Machine-learning estimates for known or invented materials (not calculations):

Calculations on PO2F (space group Cc) with ML-HSE06 yield an estimated smallest direct gap including spin–orbit coupling (SOC) of 8.0 eV. With ML-HSE06, we obtain for KBTe5 (space group Cm) an estimated smallest direct gap including spin–orbit coupling (SOC) of 1.0 eV.